These calculated values have been blurred a little, so none is exact

| compound | symmetry | system | functional | remark | result |
|---|---|---|---|---|---|
| hafnon (hafnium silicate) | - | F_O–N_O center | approximate hybrid DFT (HSE06) | F_O–N_O(+5) may not be converged; the host may rearrange around F_O–N_O(+5) | transition level (+5/+3) above E_v 0.48 eV |
| cubic scandium oxide | - | V_O defect | approximate hybrid DFT (HSE06) | at or just beyond a band edge in HSE06 | double acceptor level (-1/-2) above E_v 5.29 eV |
| wurtzite aluminum nitride | - | S_N–N_i center | approximate hybrid DFT (HSE06) | the host may rearrange around S_N–N_i(+2) | double donor level (+2/+1) above E_v 1.29 eV |
| diamond (carbon) | - | Al_C–V_C center | approximate hybrid DFT (HSE06) | - | donor level (+1/0) above E_v 0.27 eV |
| baddeleyite-type hafnium oxide | - | Sr_Hf–Ta_Hf center | approximate hybrid DFT (HSE06) | - | triple acceptor level (-2/-3) above E_v 5.55 eV |
| 4H-silicon carbide | - | Sc_Si–V_C center | approximate hybrid DFT (HSE06) | - | acceptor level (0/-1) above E_v 2.46 eV |
| tetragonal rutile tin dioxide | - | Al_Sn–N_O center | approximate hybrid DFT (HSE06) | Al_Sn–N_O(+3) has rearranged away from the named sites | transition level (+3/-1) above E_v 1.87 eV |
| tetragonal strontium titanate | I4/mcm | Al_Ti–Sc_Ti center | approximate hybrid DFT (HSE06) | sensitive to the host's soft mode; the perfect host can distort, which the reference lacks; the host may rearrange around Al_Ti–Sc_Ti(0) | transition level (0/-2) above E_v 0.71 eV |